A fitted model's guesses for materials that may not exist (not first-principles results)

| Formula | Theory | Remark | Ideal work of separation (W_sep) [J m⁻²] |
|---|---|---|---|
| LiCl(100) (Fm-3m)/Cs2PbCl6(100) (Fm-3m) | ML-r2SCAN+rVV10 | this method failed a lab check | 0.12 |
| MoTe2(001) (P21/m)/SiTe2(0001) (P-3m1) | ML-r2SCAN+rVV10 | this method failed a lab check | 0.32 |
| Bi2O2Se(112) (I4/mmm)/InSe(0001) (P63/mmc) | ML-r2SCAN+rVV10 | this method failed a lab check | 0.30 |
| NiSi(111) (Pnma)/SnS2(0001) (P-3m1) | ML-r2SCAN+rVV10 | this method failed a lab check | 1.43 |
| ZrSiS(001) (P4/nmm)/TaC(100) (Fm-3m) | ML-r2SCAN+rVV10 | this method failed a lab check | 0.78 |
| GaSb(110) (F-43m)/ZrS3(001) (P21/m) | ML-r2SCAN+rVV10 | this method failed a lab check | 0.21 |
| V5Si3(110) (I4/mcm)/TiNb3O6(10-11) (R-3) | ML-r2SCAN+rVV10 | this method failed a lab check | 2.42 |
| NiSb(10-10) (P63/mmc)/TiAlN2(001) (P4/mmm) [rock salt (100)] | ML-r2SCAN+rVV10 | this method failed a lab check | 1.46 |
| Ti5Si3(0001) (P63/mcm)/Te2SO7(110) (Pmn21) | ML-r2SCAN+rVV10 | this method failed a lab check | 4.09 |
| IrF3(01-12) (R-3c)/InGaN2(010) (Pmc21) [wurtzite (10-10)] | ML-r2SCAN+rVV10 | this method failed a lab check | 1.82 |
| Ir2Si(010) (Pnma)/CrGa3(100) (Pm-3m) | ML-r2SCAN+rVV10 | this method failed a lab check | 3.82 |
| Fm-3m RbCl(100) on I4/mcm W2B(001) | ML-r2SCAN+rVV10 | this method failed a lab check | 0.74 |